ML estimates for possibly hypothetical materials (not calculations):

- Cd0.25Mg0.75S/Zn0.5Cd0.5Se on Ge(110): ML-HSE06 + spin-orbit coupling (remark: this method failed a lab check) conduction band step from the first layer to the second layer -0.60 eV
- junction between Zn0.375Cd0.375Mg0.25Se and In0.8125Ga0.1875As0.75P0.25, (001) orientation, at the in-plane lattice constant of In0.625Al0.375As: ML-HSE06 + spin-orbit coupling (remark: this method failed a lab check) conduction band step from the first layer to the second layer -0.48 eV
- junction between Ga0.5Al0.5N and In0.3125Al0.25Ga0.4375N, (0001) orientation, at the in-plane lattice constant of AlN: ML-HSE06 + spin-orbit coupling (remark: this method failed a lab check) conduction band step from the first layer to the second layer -1.22 eV
- junction between gallium arsenide and In0.1875Ga0.8125As0.0625P0.9375, (001) orientation, at the in-plane lattice constant of InP: ML-HSE06 + spin-orbit coupling (remark: this method failed a lab check) conduction band step from the first layer to the second layer 0.28 eV
- junction between In0.1875Al0.3125Ga0.5P and aluminum phosphide, (001) orientation, at the in-plane lattice constant of AlAs0.75P0.25: ML-HSE06 + spin-orbit coupling (remark: this method failed a lab check) conduction band step from the first layer to the second layer -0.41 eV
- junction between Ga0.125Al0.875As and In0.6875Al0.125Ga0.1875As, (001) orientation, at the in-plane lattice constant of InP: ML-HSE06 + spin-orbit coupling (remark: this method failed a lab check) conduction band step from the first layer to the second layer -0.61 eV
- junction between Ga0.25In0.75P and In0.5Al0.125Ga0.375As, (001) orientation, at the in-plane lattice constant of In0.5625Al0.4375P: ML-HSE06 + spin-orbit coupling (remark: this method failed a lab check) conduction band step from the first layer to the second layer -0.21 eV
- junction between In0.5625Al0.0625Ga0.375As and Al0.3125In0.6875As, (001) orientation, at the in-plane lattice constant of InP: ML-HSE06 + spin-orbit coupling (remark: this method failed a lab check) conduction band step from the first layer to the second layer 0.24 eV
- Cd0.5Mg0.5S0.5Se0.5/Ge on InP(001): ML-HSE06 + spin-orbit coupling (remark: this method failed a lab check) conduction band step from the first layer to the second layer -0.28 eV
- junction between In0.3125Al0.6875As0.9375P0.0625 and indium phosphide, (001) orientation, at the in-plane lattice constant of In0.1875Al0.8125Sb: ML-HSE06 + spin-orbit coupling (remark: this method failed a lab check) conduction band step from the first layer to the second layer -0.35 eV
- InAs0.5625P0.4375/Zn0.5625Cd0.4375Se on In0.9375Ga0.0625As(001): ML-HSE06 + spin-orbit coupling (remark: this method failed a lab check) conduction band step from the first layer to the second layer 0.32 eV
- Hg0.1875Zn0.8125Se/InP on GaAs(110): ML-HSE06 + spin-orbit coupling (remark: this method failed a lab check) conduction band step from the first layer to the second layer 0.10 eV
- junction between indium arsenide and In0.25Al0.0625Ga0.6875As0.1875Sb0.8125, (001) orientation, at the in-plane lattice constant of GaAs: ML-HSE06 + spin-orbit coupling (remark: this method failed a lab check) conduction band step from the first layer to the second layer 0.65 eV
- junction between In0.0625Al0.1875Ga0.75N and Mg0.3125Cd0.25Zn0.4375O, (10−10) orientation, at the in-plane lattice constant of ZnO: ML-HSE06 + spin-orbit coupling (remark: this method failed a lab check) conduction band step from the first layer to the second layer -0.50 eV
- junction between In0.25Al0.75As0.375Sb0.625 and In0.6875Al0.125Ga0.1875As, (001) orientation, at the in-plane lattice constant of InP: ML-HSE06 + spin-orbit coupling (remark: this method failed a lab check) conduction band step from the first layer to the second layer -0.93 eV
- junction between In0.8125Ga0.1875As0.875Sb0.125 and indium phosphide, (001) orientation, at the in-plane lattice constant of InAs: ML-HSE06 + spin-orbit coupling (remark: this method failed a lab check) conduction band step from the first layer to the second layer 0.44 eV